Predictions of a model fitted to DFT for possibly hypothetical materials (not simulated directly).

ML-r2SCAN+rVV10 with HSE06 band edges run on Fm-3m Mg2Sn(111) on P-1 HfZrO4(001) [baddeleyite (001)] finished: valence offset (film less substrate) = 4.85 eV
ML-r2SCAN+rVV10 with HSE06 band edges run on R3c BaB2O4(11-20) on Cmcm Ta3N5(001) finished: valence offset (film less substrate) = -2.71 eV
ML-r2SCAN+rVV10 with HSE06 band edges run on Pnnm FeSe2 (001)/P2_12_12_1 BaSiO3 (001) stack finished: valence offset (film less substrate) = 2.85 eV
ML-r2SCAN+rVV10 with HSE06 band edges run on F-43m CdS (100)/R3m InSe (0001) stack finished: valence offset (film less substrate) = 0.15 eV
ML-r2SCAN+rVV10 with HSE06 band edges run on R-3m RbNdS2 (0001)/R-3c PrAlO3 (10-14) stack (remark: 4f levels left out) finished: valence offset (film less substrate) = 4.50 eV
ML-r2SCAN+rVV10 with HSE06 band edges run on Fm-3m CaTe (100)/Fd-3m Si (100) stack finished: valence offset (film less substrate) = -0.82 eV
ML-r2SCAN+rVV10 with HSE06 band edges run on Pnma SrCO3(001) on Fm-3m KI(100) finished: valence offset (film less substrate) = -0.82 eV
ML-r2SCAN+rVV10 with HSE06 band edges run on Pnma LaBO3 (101)/R-3 Y6WO12 (01-12) stack finished: valence offset (film less substrate) = -0.44 eV
ML-r2SCAN+rVV10 with HSE06 band edges run on Pnnm FeAs2 (101)/I-42d CdSiAs2 (101) stack finished: valence offset (film less substrate) = -0.02 eV
ML-r2SCAN+rVV10 with HSE06 band edges run on Cmm2 V2MoO8 (010)/F-43m GaP (110) stack finished: valence offset (film less substrate) = -1.25 eV
ML-r2SCAN+rVV10 with HSE06 band edges run on P-4m2 InGaAs2 (100) [zincblende (110)]/P6_3/mmc WSe2 (0001) stack finished: valence offset (film less substrate) = 0.20 eV
ML-r2SCAN+rVV10 with HSE06 band edges run on I-42d AgGaSe2 (101)/Pm-3m BaZrO3 (110) stack finished: valence offset (film less substrate) = 2.16 eV
ML-r2SCAN+rVV10 with HSE06 band edges run on F-43m LiZnP(110) on Cmce Bi2TeO6(010) finished: valence offset (film less substrate) = 2.24 eV
ML-r2SCAN+rVV10 with HSE06 band edges run on R-3 CaPtF6 (01-12)/P-3m1 CaMg2Sb2 (0001) stack finished: valence offset (film less substrate) = -3.76 eV
ML-r2SCAN+rVV10 with HSE06 band edges run on P-3m1 Nd2O2Se(0001) on R-3m RbSmO2(0001) (remark: 4f levels left out) finished: valence offset (film less substrate) = -2.16 eV
ML-r2SCAN+rVV10 with HSE06 band edges run on F-43m BeTe (110)/P6_3/m Si3N4 (10-10) stack finished: valence offset (film less substrate) = 1.72 eV
ML-r2SCAN+rVV10 with HSE06 band edges run on Fm-3m RbF (100)/Fm-3m MgS (100) stack finished: valence offset (film less substrate) = -4.37 eV
ML-r2SCAN+rVV10 with HSE06 band edges run on Cmc21 Ag2GeS3(100) on P-3m1 Ho2O2Se(01-11) (remark: 4f levels left out) finished: valence offset (film less substrate) = -0.56 eV
ML-r2SCAN+rVV10 with HSE06 band edges run on P63mc GaN(11-20) on P-3m1 CaCd2Sb2(0001) finished: valence offset (film less substrate) = -1.92 eV
ML-r2SCAN+rVV10 with HSE06 band edges run on Fm-3m Na2Te(110) on Cm AlGa3N4(010) [wurtzite (11-20)] finished: valence offset (film less substrate) = 0.76 eV
ML-r2SCAN+rVV10 with HSE06 band edges run on Fm-3m MgSe(100) on F-43m GaP(100) finished: valence offset (film less substrate) = -0.96 eV
ML-r2SCAN+rVV10 with HSE06 band edges run on Imm2 SrSi6N8 (100)/Pnma SnSe (100) stack finished: valence offset (film less substrate) = -2.09 eV
ML-r2SCAN+rVV10 with HSE06 band edges run on P-3m1 ThCu2P2 (0001)/P2_1/c TaON (100) stack finished: valence offset (film less substrate) = 2.68 eV
ML-r2SCAN+rVV10 with HSE06 band edges run on P4_2/mnm CoF2 (100)/P-4m2 AlGaAs2 (112) [zincblende (110)] stack finished: valence offset (film less substrate) = -2.65 eV